Estimates, from a fitted model

ML-estimated E_g [eV]:
Ho8LuNbCr4O22 | 2.88
Sr3Zr2SiO9 | 5.43
GaAs0.83Sb0.17 | 0.99
Sr0.94Ca0.06BaGaGeN | 0.69
Ca3MoO6 | 2.94
I222 MgAg2SnSe4 | 1.56
Ca4Mg3H14 | 3.92
Ce3AsS5Br2 | 2.30
CoAs0.9P2.1 | 0.38
La0.01Ce0.99TeCl (P4/nmm, No. 129) | 1.60
Cs2HgBi2S5 | 1.81
Cs2Cd3S4 | 3.18
Cs2FeBr4 | 2.85
Ti0.02Ne0.98 | 16.31
LiNa2S3Sb | 2.56
Al2SiPbSe6 | 2.29